Learned estimates of DFT results for materials that may not exist (not first-principles results)

Q: What does ML-r2SCAN meta-GGA give for Gd6Si4O17 [P2/c] (remark: without LO-TO splitting)?
A: The highest optical phonon frequency at Γ is 1056 cm-1.

Q: What does ML-HSE06 hybrid DFT give for interstitial P in KZnP [P4/nmm] (remark: further charges may be stable)?
A: The charge-state transition level (+/0) referenced to the VBM is 0.51 eV.

Q: What does ML-r2SCAN meta-GGA give for Co-doped Ti at 800 K?
A: The grain boundary segregation free energy is -0.66 eV.

Q: What does ML-HSE06+SOC give for the Ga<sub>0.875</sub>In<sub>0.125</sub>As/In<sub>0.375</sub>Al<sub>0.0625</sub>Ga<sub>0.5625</sub>As<sub>0.625</sub>P<sub>0.375</sub> heterojunction on a (001) In<sub>0.125</sub>Ga<sub>0.875</sub>As substrate (remark: this method failed a lab check)?
A: The E<sub>v</sub>(In<sub>0.125</sub>Ga<sub>0.875</sub>As) - E<sub>v</sub>(In<sub>0.375</sub>Al<sub>0.0625</sub>Ga<sub>0.5625</sub>As<sub>0.625</sub>P<sub>0.375</sub>) is 0.16 eV.